Q: What does ML-r²SCAN+rVV10 with HSE06 band edges give for a tetragonal AlInAs$_2$(001) [zincblende (100)]/cubic Ge(100) junction?
A: The valence offset (film less substrate) is -0.85 eV.